# Estimates from a network trained on simulations for known or invented materials (not first-principles results)

We ran ML-r2SCAN on the yttrium zinc silicide Y$_{2}$Zn$_{16}$Si (space group R3m, no. 160) and found that its predicted electronic band gap is 0.00 eV.